Neural-network predictions for possibly hypothetical materials

compound & space group & case & theory & remark & result \\
\hline
lithium vanadium iron oxide Li$_{9}$V$_{2}$FeO$_{10}$ & P2/m & - & ML-r2SCAN meta-GGA & - & G 80 GPa \\
Al$_{0.6875}$Ga$_{0.3125}$P$_{0.625}$Sb$_{0.375}$–AlAs$_{0.125}$P$_{0.6875}$Sb$_{0.1875}$ heterointerface on a (001) GaAs substrate & - & - & ML-HSE06 with spin–orbit coupling & this method failed a lab check & valence band step from the second layer to the first layer 0.47 eV \\
Er2CoIr2RuO2 & Fm-3m & - & ML-r2SCAN meta-GGA & - & formation enthalpy -1.46 eV atom⁻¹ \\
intermetallic Al$_{3}$In & P6$_{3}$/mmc & (11$\bar{2}$0)-oriented surface & ML-r2SCAN meta-GGA & - & E$_{surf}$ 0.68 J m-2 \\
Cs2Hg(CO3)2 & C2/m & (110) surface & ML-RPBE & - & adsorption energy of OH calculated with the RPBE functional 1.86 eV \\
intermetallic Na$_{2}$PdSn & F$\bar{4}$3m & Pd$_{\mathrm{i}}$ diffusion, path: the easiest & ML-r2SCAN on a learned potential's paths & - & migration energy 0.39 eV \\
interface between Ru(0001) and diamond-structured C(111) & - & - & ML-r2SCAN+rVV10 with HSE06 band edges & - & electron barrier height 4.04 eV \\
non-crystalline Si$_{0.54}$Sb$_{0.17}$Se$_{0.29}$ & - & - & ML-r2SCAN+D3 & a learned potential made the glass & estimated energy gap excluding band tails 1.45 eV \\
intermetallic Y$_{4}$MgAg$_{3}$ & Fmmm & - & ML-r2SCAN meta-GGA & - & formation enthalpy -0.23 eV atom⁻¹ \\
amorphous Sb91La9 oxide & - & - & ML-HSE06 hybrid DFT & a learned potential made the glass & estimated band gap E$_{g}$ including band-tail states 3.52 eV \\
monoclinic TaSb$_{2}$(10$\bar{1}$) on a cubic La$_{2}$Hf$_{2}$O$_{7}$(110) substrate & - & - & ML-r2SCAN+rVV10 with HSE06 band edges & this method failed a lab check & electron barrier height 2.62 eV \\
Ta$_{2}$Se/ML MoSSe (Se side down) contact & - & - & ML-r2SCAN+rVV10 with HSE06 band edges & this method failed a lab check & electron barrier height 0.41 eV \\
Na$_{8}$SnSi$_{6}$O$_{18}$ & R$\bar{3}$m & - & ML-HSE06 hybrid DFT & - & high-frequency relative permittivity 2.49 \\
Ag$_{3}$In/BeTe(110) stack & - & - & ML-r2SCAN with HSE06 band edges & this method failed a lab check & electron barrier height 1.86 eV \\
Li$_{7}$Al$_{2}$Zn$_{2}$P$_{3}$S$_{4}$ & P2 & - & ML-r2SCAN meta-GGA & - & bulk modulus K 56 GPa \\
NaLaCr2O8 & P21 & - & ML-r2SCAN meta-GGA & - & m$_{e}$* 7.5 m_e \\
hexagonal TiB$_{2}$(0001) on an anti-Ruddlesden-Popper Ca$_{4}$P$_{2}$O(101) substrate & - & - & ML-r2SCAN+rVV10 with HSE06 band edges & this method failed a lab check & electron barrier height 0.66 eV \\
Li$_{3}$NdOTeSe & P4/nmm & - & ML-r2SCAN and r2SCAN+rVV10 & - & static dielectric constant ε$_{0}$ 13.9 \\
Cd3BeS4 & I-42m & - & ML-GW (G₀W₀@HSE06) & - & estimated band gap 3.34 eV \\
non-crystalline Lu$_{0.6}$Zr$_{0.24}$Ti$_{0.16}$O$_{1.7}$ & - & - & ML-r2SCAN+rVV10 & a learned potential made the glass & E-modulus 126 GPa \\
intermetallic Co$_{3}$Au & Pm$\bar{3}$m & (111)-oriented surface & ML-r2SCAN meta-GGA & - & E$_{surf}$ 1.65 J m-2 \\
barium calcium oxide BaCa$_{2}$O$_{3}$ & P$\bar{3}$m1 & - & an ML model of an optimally tuned hybrid with spin-orbit coupling & - & estimated band gap 4.85 eV \\
Ga9Sb7Se9 & P3 & at 300 K & ML-r2SCAN meta-GGA & - & κ$_{lat}$ without phonon-isotope scattering 4.8 W/m-K \\
amorphous Si41Ca33Ti26 oxynitride with 62% N & - & - & ML-r2SCAN+rVV10 & a learned potential made the glass & density ρ 3.22 g/cm3 \\
Ta2TcO7 & I-4m2 & - & ML-HSE06 hybrid DFT & - & high-frequency relative permittivity 5.18 \\
non-crystalline AlSiO$_{x}$N$_{y}$ (Al:Si = 55:45, O:N = 77:23) & - & - & an ML model of a learned potential & - & density ρ 2.75 g/cm3 \\
Sr2BeAlCr3O12 & P4122 & at 300 K & ML-r2SCAN meta-GGA & - & κ$_{lat}$ without phonon-isotope scattering 2.21 W/m-K \\
rubidium tungsten hydride Rb$_{3}$WH$_{7}$ & Fmm2 & substitutional Ba impurity at the Rb site (Ba$_{\mathrm{Rb}}$) & ML-r2SCAN with HSE06 band edges & further charges may be stable & (1+/0) defect level above the top of the valence band 2.93 eV \\
non-crystalline Zr$_{0.35}$Al$_{0.27}$Na$_{0.2}$La$_{0.18}$O$_{1.475}$ & - & - & ML-r2SCAN+rVV10 & a learned potential made the glass & density ρ 4.62 g/cm3 \\
PbZrO3/BaSn0.5Ge0.5O3 on PrScO3(001) & - & - & an ML model of a dielectric-dependent hybrid with spin–orbit coupling & this method failed a lab check & valence band step from the second layer to the first layer 1.02 eV \\
HgSrTe2 & P3m1 & - & ML-r2SCAN+rVV10 & - & direction-averaged coefficient of linear thermal expansion (CLTE) at 300 K 7.6 ×10⁻⁶ K⁻¹ \\
gold chromium tin sulfide (AuCrSnS₃) & Cmcm & temperature: 300 & ML-r2SCAN meta-GGA & - & κ$_{L}$ (avg., isotopically pure, 300 K, r2SCAN-BTE) 3.10 W/m-K \\